Surrogate-model predictions

4H-SiC, Ge at a C site beside Be on the Si site
functional: estimated HSE06
binding energy (positive if they attract) (Be_Si(-1) + Ge_C(0) → Be_Si–Ge_C(-1)): 1.47 eV

monoclinic HfO2, substitutional Lu on the Hf site adjacent to a vacancy on the Hf sublattice
functional: ML-estimated HSE06
binding energy of the pair in charge state -1: 0.25 eV

zinc-blende AlAs, complex of Ti on the Al sublattice and a single Sn atom replacing Al at nearest-neighbour separation
functional: ML-HSE06
Fermi-level-dependent binding energy at the conduction band's bottom: 0.39 eV

wurtzite GaN, C-on-Ga substitution paired with Y occupying one Ga site at nearest-neighbour distance
functional: ML-estimated HSE06
remark: shallow levels aren't counted
thermodynamic +2/+1 level above the valence band: 0.35 eV

bixbyite Y2O3, Nb-on-Y substitution and Ag occupying one Y site side by side
functional: ML-predicted HSE06
neutral complex dissociation energy: 5.99 eV

wurtzite AlN, Cr_i interstitial beside Li in place of one Al atom
functional: ML-predicted HSE06
remark: shallow levels aren't counted
+2/+1 ionization level above the VBM: 0.94 eV

beta-Ga2O3, complex of tin in place of one gallium atom and tantalum substituting for gallium
functional: surrogate HSE06
remark: shallow levels aren't counted
transition level for +2/+1 relative to the VBM: 3.46 eV

α-Al2O3 (space group R-3c), lithium replacing an aluminum atom next to an oxygen atom at an interstitial site
functional: estimated HSE06
remark: shallow levels aren't counted
location of ε(+2/+1) above the valence band edge: 0.44 eV

diamond, first-neighbour pair formed by a single Sn atom replacing C and the Ca_C substitutional defect
functional: ML-estimated HSE06
remark: shallow levels aren't counted
0/-1 level below the conduction band minimum: 0.78 eV